Calculated results with some random noise added

* 4H-SiC [P63mc], vanadium (V, which isn't a vacancy) on Si's site next to interstitial F: approximate HSE06 pairing energy for neutral defects (positive = bound) 2.44 eV
* monoclinic HfO2 [P21/c], Sc_Hf-Si_Hf complex: approximate HSE06 (remark: some electrons of Sc_Hf–Si_Hf(-3) may be the host's own; some electrons of Si_Hf(-2) may be the host's own) fixed-charge binding energy for Sc_Hf(-1) + Si_Hf(-2) → Sc_Hf–Si_Hf(-3) -0.12 eV
* wurtzite GaN [P63mc], complex of substitutional Sn on the Ga sublattice and Zn substituting for Ga: approximate HSE06 neutral-state association energy 3.24 eV
* β-Ga2O3, Ca_Ga-Sn_Ga pair: approximate HSE06 energy lowering upon pairing, Ca_Ga(-1) + Sn_Ga(+1) → Ca_Ga–Sn_Ga(0) 0.31 eV
* c-Si, nearest-neighbour configuration of a single O interstitial and substitutional Au on the Si site: approximate HSE06 neutral binding energy 0.51 eV
* HfZrO4 [Pc], Si on Hf's site next to interstitial O, an ordered alloy: approximate HSE06 energy gain upon Si_Hf(0) + O_i(-2) → Si_Hf–O_i(-2) 0.9 eV
* monoclinic ZrO2, nearest-neighbor pair of Ti on the Zr site and a Ga atom occupying a Zr site: approximate HSE06 (remark: the host may rearrange around Ga_Zr–Ti_Zr(+1); the host may rearrange around Ga_Zr(+1)) binding energy (positive if they attract) (Ga_Zr(+1) + Ti_Zr(0) → Ga_Zr–Ti_Zr(+1)) 0.05 eV